Ag6 Au6 In1 Rh3 Sc6 (space group Cm)
functional: ML-r2SCAN
mean imaginary part of the interband dielectric function from 800 to 2500 nm: 38

Ag5 In1 Sr6 (space group Immm)
functional: ML-r2SCAN
cohesion energy: 2.6 eV/atom

Ge1 Ta1 (space group Cmcm)
functional: ML-r2SCAN
L* value: 77

LaTm6Ge3Pd2 (space group P-4m2)
functional: ML-r2SCAN
lowest of the three principal unscreened plasma energies: 1.5 eV

As18 Ge15 P4 Ta2 (space group C2)
functional: ML-r2SCAN
mean atomic volume: 23 Å³/atom

Al2 Au1 Bi1 Sc4 (space group P-6m2)
functional: ML-r2SCAN
reflectivity at 550 nm: 49 %

H36 Mn36 N2 O3 Zn1 (space group C2)
functional: ML-r²SCAN+rVV10
mean atomic volume: 9.1 Å³/atom

Mg3 Pd12 W1 (space group P4/mmm)
functional: ML-r2SCAN
reflectivity at 550 nm: 63 %

In5 Mg2 Pd1 (space group Cmcm)
functional: ML-r2SCAN
largest intraband plasma frequency: 6.3 eV

Ni2 Pd1 Ti3 (space group P-1)
functional: ML-r2SCAN
L* value: 77

Cl2 Mn3 O8 Sn4 (space group I4/mmm)
functional: ML-HSE06
electronic zero-frequency reflectivity R(0): 0.14

Y8AlCo3Rh12 (space group Pmmn)
functional: ML-r2SCAN
lowest of the three principal unscreened plasma energies: 2.0 eV